Estimated by a model fitted to DFT

cubic ruthenium aluminide (110)/rhombohedral KYS2(0001) was studied in ML-r2SCAN+rVV10 (remark: this method failed a lab check: work of separation), where its work of separation per unit area equals 0.36 J m-2.
Within ML-r2SCAN+rVV10, tetragonal dititanium nitride (110)/hexagonal cadmium sulfide (10-10) (remark: this method failed a lab check: work of separation) is found to have a work of separation per unit area of 3.03 J m-2.
Fm-3m HfN(100) on R-3m TlBiTe2(0001) was studied in ML-r2SCAN+rVV10 (remark: this method failed a lab check: work of separation), where its work of separation per unit area equals 0.6 J m-2.
Pnma SrHfO3(101) on Pm-3m BaSnO3(100) was studied in ML-r2SCAN+rVV10, where its work of separation per unit area equals 3.11 J m-2.
I-42m V3S(110) on Cmcm Ca3VN3(001) was studied in ML-r2SCAN+rVV10 (remark: this method failed a lab check: work of separation), where its work of separation per unit area equals 2.1 J m-2.
C15 MgCu2(111)/orthorhombic disilicon dinitride oxide (010) was studied in ML-r2SCAN+rVV10 (remark: this method failed a lab check: work of separation), where its work of separation per unit area equals 2.83 J m-2.
Within ML-r2SCAN+rVV10, Im-3m Mo(110) on Pm-3m LaPb3(110) is found to have a work of separation per unit area of 2.36 J m-2.
hexagonal titanium(0001)/A15 Nb3Te(110) was studied in ML-r2SCAN+rVV10, where its work of separation per unit area equals 4.7 J m-2.
Within ML-r2SCAN+rVV10, P21/c NdPO4(001) on P-3m1 BaMg2Bi2(10-11) is found to have a work of separation per unit area of 0.75 J m-2.
hexagonal InGaO3(0001)/orthorhombic silicon disulfide (100) was studied in ML-r2SCAN+rVV10, where its work of separation per unit area equals 0.16 J m-2.
orthorhombic nickel monosilicide (011)/hcp erbium(10-11) was studied in ML-r2SCAN+rVV10, where its work of separation per unit area equals 3.76 J m-2.
orthorhombic GaO2H(100)/double perovskite tricalcium tungstate (001) was studied in ML-r2SCAN+rVV10, where its work of separation per unit area equals 1.33 J m-2.